According to ML-r²SCAN with HSE06's shift, amorphous As32Se52Te16 (remark: a learned potential made the glass; this method failed a lab check) has an estimated Tauc-plot optical bandgap of 1.21 eV.